Approximate values from a learned model for possibly hypothetical materials.

Task: estimate the ML-r2SCAN meta-GGA result for Ba$_2$CaAuO$_4$ (space group I$\bar{4}$2d).
Answer: static dielectric constant κ 21.4

Q: What does ML-r2SCAN meta-GGA give for Sc$_2$SnO$_5$ (space group Cmc2$_1$)?
A: The static dielectric constant κ is 11.8.

Q: What does ML-r2SCAN meta-GGA give for Sn3O4 (space group Pbam)?
A: The static dielectric constant κ is 14.3.

Task: estimate the ML-r2SCAN meta-GGA result for LaHoSc2Sb2O9 (space group Cmc21).
Answer: static dielectric constant κ 22.9

Q: What does ML-r2SCAN and HSE06 give for Cs4PbF6 (space group R-3c)?
A: The static dielectric constant κ is 9.6.

Q: What does ML-r2SCAN and r2SCAN+rVV10 give for CrGe$_3$Mo$_2$S$_{12}$ (space group P2$_1$)?
A: The static dielectric constant κ is 9.5.

Q: What does ML-r2SCAN+U+rVV10, with HSE06's ε∞ give for Ba2NiWO6 (space group R3)?
A: The static dielectric constant κ is 19.1.

Q: What does ML-r2SCAN meta-GGA give for Sr2PtO4 (space group Pbam)?
A: The static dielectric constant κ is 11.4.

Q: What does ML-r2SCAN meta-GGA give for MnF$_2$ (space group Pa$\bar{3}$)?
A: The static dielectric constant κ is 10.5.

Q: What does ML-r2SCAN+U and HSE06 give for C$_2$O$_3$ (space group C2/c)?
A: The static dielectric constant κ is 3.70.

Task: estimate the ML-r2SCAN meta-GGA result for Li10B14S25Cl2 (space group F23).
Answer: static dielectric constant κ 7.9

Task: estimate the ML-r2SCAN and r2SCAN+rVV10 result for KDyS$_2$ (space group R$\bar{3}$m).
Answer: static dielectric constant κ 11.0

Q: What does ML-r2SCAN meta-GGA give for LaAgTe$_2$ (space group P2$_1$/c)?
A: The static dielectric constant κ is 20.0.

Q: What does ML-r2SCAN meta-GGA give for MgCaGa$_4$O$_8$ (space group P2$_1$)?
A: The static dielectric constant κ is 8.6.

Q: What does ML-r2SCAN+U, with HSE06's ε∞ give for Gd$_6$MgHgS$_2$O$_{17}$ (space group C2/m)?
A: The static dielectric constant κ is 15.4.

Task: estimate the ML-r2SCAN meta-GGA result for InAlTeO$_6$ (space group P$\bar{3}$1c).
Answer: static dielectric constant κ 10.4